Approximate values from a learned model (not first-principles results):

Within ML-r2SCAN, Ti16CoAg6Ir (Cmm2) is found to have an ω_p of 2.13 eV.
Within ML-r2SCAN+D3, non-crystalline Si0.18As0.2Te0.49Se0.13 (remark: a learned potential made the glass) is found to have an estimated E_g (without band tails) of 1.29 eV.
Within ML-r2SCAN+rVV10, non-crystalline BSiAlOxNy (B:Si:Al = 39:38:23, O:N = 63:37) (remark: a learned potential made the glass) is found to have a density ρ of 2.46 g/cm³.
Ta3Mg2C2 (R-3m) was studied in ML-r2SCAN, where its bulk modulus equals 140 GPa.
AlCrCoNi5Mo (P4mm) was studied in ML-r2SCAN, where its bulk modulus equals 199 GPa.
Within an ML model of a dielectric-dependent hybrid + spin-orbit coupling, β-Ga2O3/β-Al0.75In0.5Ga0.75O3 (substrate: β-Al0.5In0.25Ga1.25O3(010)) (remark: this method failed a lab check) is found to have a CBO (β-Al0.75In0.5Ga0.75O3 − β-Ga2O3) of -0.01 eV.
Within ML-r2SCAN, a (0 1 1) slab of Hf3In2Ga (Pbcm) is found to have a workfunction of 4.10 eV.
A native Mg interstitial in MgPo (F-43m) was studied in ML-r2SCAN+rVV10 with HSE06 band edges (remark: further charges may be stable), where its (+1/0) thermodynamic transition level above the valence band edge equals 1.85 eV.
Within ML-r2SCAN, a (1 1 0) slab of CdZn7P16 (C2) (from the bulk band edges) is found to have a valence band maximum below the vacuum level of 5.06 eV.
Within ML-r2SCAN+rVV10, Li2BeSiS4 (I-4) (temperature: 300) is found to have a direction-averaged phonon thermal conductivity of the isotopically pure crystal at 300 K from the Boltzmann transport equation with r2SCAN of 17.2 W m-1 K-1.
Ti3SiC2 on H-terminated diamond(110) was studied in ML-r2SCAN with HSE06 band edges (remark: this method failed a lab check), where its Schottky barrier height for electrons equals 4.91 eV.
Within ML-r2SCAN, non-crystalline Si0.46Al0.25Sc0.2Ti0.09O1.775 (remark: a learned potential made the glass) is found to have a ΔE_f of -3.13 eV atom⁻¹.
Within ML-r2SCAN+U, KMnCr2O8 (P-1) is found to have an estimated band gap E_g of 1.33 eV.
Within ML-r2SCAN, Hf2ZrO6 (I41/amd) is found to have an estimated band gap E_g of 4.69 eV.
Within ML-r2SCAN+rVV10, a neutral La vacancy defect in BaLaCuS3 (Pnma) (lanthanum chemical potential at its upper limit) is found to have a formation energy of 7.98 eV.
A (0 0 1) slab of CdRuO3 (P2_1/m) was studied in ML-r2SCAN, where its surface energy γ equals 0.86 J/m².
A (3-1-21) slab of C6PF15 (R-3) (from the bulk band edges) was studied in ML-r2SCAN, where its valence band maximum below the vacuum level equals 7.74 eV.
Within ML-r2SCAN+rVV10, non-crystalline Ba0.38Si0.08Te0.35S0.19 (remark: a learned potential made the glass) is found to have a density ρ of 4.86 g/cm³.
Within ML-HSE06, BiCrO3 (R3m) is found to have an optical permittivity ε_opt of 5.89.
Within ML-PBEsol, La3ZnN (Pnma) is found to have an electrical resistivity at 300 K of 158 μΩ·cm.
β-Al1.25Ga0.75O3/β-Al0.5In0.5GaO3 on β-Al0.75Ga1.25O3(010) was studied in an ML model of a dielectric-dependent hybrid + spin-orbit coupling (remark: this method failed a lab check), where its CBO (β-Al0.5In0.5GaO3 − β-Al1.25Ga0.75O3) equals -1.54 eV.
Lu4Zr3ScIn16O16 (P3m1) was studied in ML-r2SCAN, where its bulk modulus equals 75 GPa.
Within ML-r2SCAN+U and HSE06, Sb2(SeO3)3 (P-6) is found to have an optical permittivity ε_opt of 3.59.
Within ML-r2SCAN+U, BaMnO2I (P2_12_12_1) is found to have a bulk modulus of 42.3 GPa.